{"formula": "H5As3O10", "sg": "#2", "xc": "ML-hybrid DFT (HSE06)", "predicted E_gap [eV]": 5.47}